Estimated by a model fitted to DFT

## CuPd(110) on SnO₂(101) (rutile type)
ML-estimated r²SCAN+rVV10 results
remark: this method failed a lab check: a work of adhesion's change between two substrates
interfacial cleavage energy: 1.78 J m-2